Machine-learning estimates for materials that may not exist.

- Ti15SiN16 (space group Im-3m): ML-r²SCAN compression modulus 295 GPa